Li2MoBr6 (P-31c) by ML-r2SCAN+rVV10 -> site magnetic moment (max.) 1.53 μ_B
triclinic Ba₃Ca₃Fe₆N₁₀ (#2) by ML-DFT (r2SCAN) -> estimated rate of change of the minimum vertical gap with the natural logarithm of volume 1.04 eV
hexagonal V₂Fe₃C (#187) by ML-DFT (r2SCAN) -> elastic modulus 254 GPa
cubic Hf₃CrP₄ (#221) by ML-DFT (r2SCAN) -> E_coh 5.64 eV per atom
triclinic Ag₂Pb₅I₃Br₇O (#2) by ML-r2SCAN+rVV10 and r2SCAN -> maximum IR mode intensity 802 km/mol
monoclinic C₈H₈Cl₂O₂ (#14) by ML-r2SCAN+rVV10 shifted to the HSE06 gap -> maximum theoretical PV efficiency for a 0.5-micrometer-thick absorber (direct absorption only) 0.0 %
orthorhombic Y₃Rh₂Ir₇ (#65) by ML-DFT (r2SCAN) -> volume-specific absorption cross-section σ_abs/V of a small sphere in H₂O (400–700 nm) 12.2 μm²/μm³
orthorhombic CaAu₃Al (#63) by ML-DFT (r2SCAN) -> hyperbolic spectral bandwidth Δ(ħω) 0.000 eV
tetragonal CeRuAl₅ (#140) by ML-DFT (r2SCAN) -> electronic density of states at the Fermi level N(EF) 0.496 per eV per atom
MnBeO2 (Pna21), at 300 K by ML-DFT (r2SCAN) -> anharmonic linewidth/frequency (heat-capacity-weighted, %) 1.16
amorphous Ti₀.₅₉K₀.₂Al₀.₂₁O₀.₆₃₈N₀.₆₃₈ by ML-r2SCAN+rVV10 (remark: a learned potential made the glass) -> mean number of nearest neighbours around a cation 5.18
trigonal Hf₃Zr₄TiCr₁₆ (#164) by ML-DFT (r2SCAN) -> color coordinate L* 81.3